Surrogate-model predictions for known or invented materials

[ML-r2SCAN meta-GGA] Mn3Pd12Cd (P4/mmm, #123): plasma frequency = 4.63 eV
[ML-r2SCAN+rVV10] Be5Al6In4Te8S12 (P-1): κL (avg., isotopically pure, 300 K, r2SCAN-BTE) = 3.9 W/m·K
[ML-HSE06 hybrid DFT] ZnAl2GeN4 (I-42m, #121), point defect Mg_Al (remark: further charges may be stable): (0/-1) level relative to the valence band maximum = 0.57 eV
[an ML model of a learned potential] a-As37Ga5Sb58: ρ = 5.63 g/cm³
[ML-r2SCAN+rVV10] Sr2LuScRh2S8 (P-1, #2): κL (avg., isotopically pure, 300 K, r2SCAN-BTE) = 2.87 W/m·K
[ML-r2SCAN meta-GGA] Ba2Zr5Zn4Sn4Sb4 (P-4m2, #115): plasma frequency = 2.84 eV
[ML-r2SCAN meta-GGA] Ta2Ti2SiPtW5 (Cm, #8), (001) slab: E_surf = 2.75 J/m^2
[ML-r2SCAN+U] ScV4CrO9 (R3m, #160), (11-20) slab, from the bulk band edges: VBM depth below vacuum = 4.43 eV
[ML-r2SCAN on a learned potential's paths] Na3Sr3GaP4 (P63mc, #186), migration of the Ga interstitial, ion charge: 2, path: the easiest: activation barrier for hopping = 0.73 eV
[ML-r2SCAN+rVV10] Sr2GaBTe4S4 (Pc, #7): electron effective mass = 0.51 m₀
[ML-HSE06 hybrid DFT] GeAsSe (Pnna, #52), point defect Hg_Se (remark: further charges may be stable): (0/-1) level relative to the valence band maximum = 1.63 eV
[ML-HSE06 + SOC] junction between InGaAs (31.25% In) and InGaAs (25% In), (001) orientation, at the in-plane lattice constant of GaAs (remark: this method failed a lab check): ΔEv (In0.3125Ga0.6875As relative to In0.25Ga0.75As) = 0.03 eV